Estimated by a model fitted to DFT

Na on the In sublattice directly beside the F interstitial in crystalline InGaZnO4, with Ga and Zn ordered in rows was studied in estimated HSE06, where its binding energy (positive if they attract) (Na_In(0) + F_i(0) → Na_In–F_i(0)) equals 1.69 eV. Br substituting for O and substitutional Na on the Ge site on neighbouring sites in quartz-type GeO2 was studied in ML-predicted HSE06, where its binding energy of the complex formed via Br_O(+1) + Na_Ge(-3) → Br_O–Na_Ge(-2) equals 3.11 eV. Arsenic substituting for tin next to gallium substituting for tin in cassiterite (SnO2) was studied in ML-estimated HSE06, where its binding energy (positive if they attract) (As_Sn(+1) + Ga_Sn(-1) → As_Sn–Ga_Sn(0)) equals 0.52 eV. Within ML-estimated HSE06, a single Mn interstitial in the first coordination shell of the Si-on-C substitution in diamond is found to have a pair binding energy (Si_C(0) + Mn_i(0) → Si_C–Mn_i(0)) of 0.61 eV. Interstitial H next to interstitial Li in β-Ga2O3 was studied in surrogate HSE06, where its binding energy (positive if they attract) (H_i(+1) + Li_i(+1) + 2 e⁻ → H_i–Li_i(0)) equals 0.03 eV. A complex of an O atom occupying a C site and Sb at a Si site in 3C-SiC was studied in estimated HSE06, where its neutral-state association energy equals 1.6 eV. Within ML-predicted HSE06, a complex of a single C atom replacing O and an extra Cu atom between lattice sites at nearest-neighbour separation in α-Al2O3 (space group R-3c) is found to have a complex binding energy with E_F at mid-gap of 1.69 eV. A nearest-neighbor pair of interstitial Mn and substitutional N on the O sublattice in monoclinic ZrO2 was studied in estimated HSE06, where its binding energy (positive if they attract) (between neutral defects) equals 2.68 eV. Within ML-predicted HSE06, N substituting for P paired with Ta in place of one Ga atom in zinc-blende GaP is found to have a binding energy of the complex formed via N_P(0) + Ta_Ga(+1) → N_P–Ta_Ga(+1) of 0.24 eV. Within estimated HSE06, a Cd_Hf substitution paired with La replacing a Hf atom in Hf0.5Zr0.5O2 in hafnia's polar orthorhombic form, with Hf and Zr in alternate (001) planes is found to have a stabilization energy of the pair in Cd_Hf(+1) + La_Hf(+1) → Cd_Hf–La_Hf(+2) of 0.6 eV. Within ML-HSE06, the O_N-P_Ga complex in wurtzite GaN (space group P63mc) is found to have an energy gain upon O_N(+1) + P_Ga(+2) → O_N–P_Ga(+3) of -1.45 eV. The Lu-on-Si substitution with the W_Si substitutional defect as its nearest neighbour in sinoite (Si2N2O) was studied in ML-predicted HSE06, where its equilibrium binding energy at the valence band's top equals 0.19 eV. Within surrogate HSE06, Be on Hf's site next to C on O's site in monoclinic HfO2 is found to have a complex binding energy with E_F at the host's own trapped hole's level of 1.84 eV. The Te vacancy directly beside an extra F atom between lattice sites in zinc-blende CdTe (space group F-43m) was studied in ML-predicted HSE06, where its binding energy for all-neutral constituents equals 1.67 eV. Within ML-HSE06, a nearest-neighbor pair of Y on the Hf site and Na on the Si site in hafnon, HfSiO4 is found to have a binding energy of the neutral pair of 1.42 eV. Within ML-predicted HSE06, Hf replacing a Si atom next to P substituting for O in α-quartz SiO2 (space group P3221) is found to have a binding energy (positive if they attract) (Hf_Si(0) + P_O(+3) → Hf_Si–P_O(+3)) of 2.38 eV. The 1NN complex of Li at an interstitial site with the C_i defect in zinc-blende ZnSe was studied in surrogate HSE06, where its complex binding energy with E_F at the conduction band's bottom equals 0.95 eV. One Zn atom in place of a host Al atom with the N_i defect as its nearest neighbour in wurtzite AlN (space group P63mc) was studied in estimated HSE06, where its energy gain upon Zn_Al(0) + N_i(+1) → Zn_Al–N_i(+1) equals 1.41 eV. Within ML-HSE06, a P_In substitution next to interstitial hydrogen in bixbyite In2O3 is found to have a binding energy evaluated at the host's own trapped hole's level of 0.14 eV. A Zn_Ti substitution beside W substituting for Ti in anatase TiO2 was studied in ML-HSE06, where its defect-pair binding energy for W_Ti(+2) + Zn_Ti(+1) → W_Ti–Zn_Ti(+3) equals 0.07 eV. The Na_Si-H_i pair in β-Si3N4 was studied in ML-predicted HSE06, where its binding energy at E_F = the conduction band's bottom equals -0.98 eV. Within ML-estimated HSE06, one C atom in place of a host B atom with Mg at a site normally held by B as its nearest neighbour in c-BN is found to have a fixed-charge binding energy for C_B(-1) + Mg_B(-1) → C_B–Mg_B(-2) of 0.34 eV. Within ML-HSE06 hybrid DFT, C on Si's site next to interstitial vanadium (V, which isn't a vacancy) in diamond cubic Si (space group Fd-3m) is found to have an E<sub>bind</sub> for Fermi level in the middle of the gap (> 0 is attractive) of 0.08 eV. Within ML-estimated HSE06, a Ge_i interstitial beside B substituting for Ge in zinc-blende SiGe (space group F-43m) (an ordered alloy) is found to have a neutral binding energy of 1.34 eV. Within ML-estimated HSE06, the first-neighbour pair formed by the Ni_i defect and Ni on the Ge sublattice in germanium is found to have a fixed-charge binding energy for Ni_Ge(0) + Ni_i(0) → Ni_Ge–Ni_i(0) of 0.64 eV.